Surrogate-model predictions

formula; symmetry; system; functional; result
cubic Sc₂O₃; Ia3̄, no. 206; tungsten–yttrium defect pair (W_{Sc}–Y_{Sc}); ML-predicted HSE06; pairing energy ((W_{Sc}-Y_{Sc})× formed from W_{Sc}× + Y_{Sc}×, positive if bound) 0.19 eV
α-Al₂O₃; R3̄c, no. 167; arsenic–magnesium defect pair (As_{Al}–Mg_{Al}); surrogate HSE06; pairing energy (neutral pair from neutral constituents, positive if bound) 3.7 eV
zinc blende GaAs; F4̄3m, no. 216; arsenic–lanthanum defect pair (As_{Ga}–La_{Ga}); estimated HSE06; pairing energy ((As_{Ga}-La_{Ga})• formed from As_{Ga}• + La_{Ga}×, positive if bound) 0.17 eV
tetragonal SrTiO3; I4/mcm; Be on Ti's site next to Fe on Sr's site; surrogate HSE06; pairing energy ((Be_{Ti}-Fe_{Sr})• formed from Be_{Ti}× + Fe_{Sr}•, positive if bound) 0.3 eV